Surrogate-model predictions

Within estimated r2SCAN+rVV10, orthorhombic titanium digermanide (010) deposited on hexagonal perovskite Ba5Ta4O15(0001) (remark: this method failed a lab check: work of separation) is found to have a work of separation of 0.41 J m-2.
I4/mmm Gd2BiO2(001) on P43212 Cu2S(101) was studied in estimated r2SCAN+rVV10 (remark: this method failed a lab check: work of separation), where its work of separation equals 2.65 J m-2.
a film of lead(111) on tin dioxide (100) was studied in estimated r2SCAN+rVV10 (remark: this method failed a lab check: a work of adhesion's change between two substrates), where its work of separation equals 0.68 J m-2.
P63/mmc La(0001) on P-3m1 PdTe2(0001) was studied in estimated r2SCAN+rVV10, where its work of separation equals 2.42 J m-2.